Machine-learning estimates for real and hypothetical materials (not simulated directly)

[ML-r²SCAN+rVV10] tetragonal Ta2Si(211) deposited on orthorhombic YAlO3(001) (remark: this method failed a lab check): ideal work of separation = 2.14 J m⁻²
[ML-r²SCAN+rVV10] cubic NiMnSb(100) deposited on tetragonal RbAlF4(100) (remark: this method failed a lab check): ideal work of separation = 0.44 J m⁻²